Machine-learning estimates for possibly hypothetical materials:

[ML-r2SCAN meta-GGA] Sb1 Se3 Y1 (space group R3m): optical dielectric constant = 11
[ML-r2SCAN meta-GGA] O11 U2 V2 (space group P21/c): optical dielectric constant = 3.8
[ML-HSE06 hybrid DFT] N2 Na8 Te1 (space group Pc): optical dielectric constant = 4.7
[ML-r²SCAN and r²SCAN+rVV10] Ag24As7PS32 (space group Cm): optical dielectric constant = 7.7